{"formula": "AlPrBa₂Se₅", "sg": "Cmc2₁", "xc": "ML-r2SCAN+rVV10 and PBEsol+U", "ion-clamped dielectric constant": 6.1}
{"formula": "TiNb4Ga4W3O24", "sg": "P21/c", "xc": "ML-HSE06", "ion-clamped dielectric constant": 6.1}
{"formula": "TiSc₄Mg₄N₈", "sg": "P2₁/m", "xc": "ML-HSE06", "ion-clamped dielectric constant": 7.2}
{"formula": "chromium dioxide", "sg": "P1̄", "xc": "ML-r2SCAN+U and HSE06", "ion-clamped dielectric constant": 6.6}
{"formula": "gallium vanadate", "sg": "Pnna", "xc": "ML-r2SCAN", "high-frequency dielectric constant ε_∞ (r2SCAN)": 5.1}
{"formula": "CaZn31O16S16", "sg": "C2", "xc": "ML-HSE06", "ion-clamped dielectric constant": 4.6}
{"formula": "TcReO₄F₁₀", "sg": "P1", "xc": "ML-HSE06", "ion-clamped dielectric constant": 2.5}
{"formula": "Mg(IO3)2", "sg": "Pa-3", "xc": "ML-HSE06", "ion-clamped dielectric constant": 3.2}
{"formula": "Al₃CuTe₂Se₂", "sg": "P4̄m2", "xc": "ML-r2SCAN", "high-frequency dielectric constant ε_∞ (r2SCAN)": 7.0}
{"formula": "Mg₄Ba₄Li₃K₅H₂₄", "sg": "R3m", "xc": "ML-r2SCAN", "high-frequency dielectric constant ε_∞ (r2SCAN)": 3.6}
{"formula": "cubic dicalcium germanide", "xc": "ML-r2SCAN", "ion-clamped dielectric constant": 10}
{"formula": "BaGeP₂", "sg": "I4̄2d", "xc": "ML-HSEsol", "ion-clamped dielectric constant": 9}
{"formula": "AgLaW2O8", "sg": "C2", "xc": "ML-r2SCAN", "high-frequency dielectric constant ε_∞ (r2SCAN)": 4.6}
{"formula": "ZrMgCu₂O₄", "sg": "Imma", "xc": "ML-HSE06", "ion-clamped dielectric constant": 4.4}
{"formula": "Cs3Rb3Y4Np2Se12", "sg": "C2/m", "xc": "ML-r2SCAN and r2SCAN+rVV10", "ion-clamped dielectric constant": 5.2}
{"formula": "Al₂Se₅", "sg": "P4₂nm", "xc": "ML-HSE06", "ion-clamped dielectric constant": 6.7}
{"formula": "Zn₂SeTe", "sg": "I4̄2d", "xc": "ML-r2SCAN", "ion-clamped dielectric constant": 7.2}
{"formula": "InErO₃", "sg": "Ibca", "xc": "ML-r2SCAN", "ion-clamped dielectric constant": 4.0}
{"formula": "strontium molybdate", "sg": "P2₁/c", "xc": "ML-r2SCAN", "high-frequency dielectric constant ε_∞ (r2SCAN)": 3.2}
{"formula": "C16H16BrNO5", "sg": "P21", "xc": "ML-r2SCAN and r2SCAN+rVV10", "ion-clamped dielectric constant": 2.8}
{"formula": "BiZrNbO6", "sg": "P-31c", "xc": "ML-HSE06", "ion-clamped dielectric constant": 5.2}
{"formula": "FrTlS₂O₈", "sg": "Pm", "xc": "ML-r2SCAN", "ion-clamped dielectric constant": 2.8}
{"formula": "Sn₂GeI₆", "sg": "R3̄", "xc": "ML-r2SCAN", "high-frequency dielectric constant ε_∞ (r2SCAN)": 6.9}
{"formula": "Li6BAsP2Se11", "sg": "Pmn21", "xc": "ML-r2SCAN", "high-frequency dielectric constant ε_∞ (r2SCAN)": 5.7}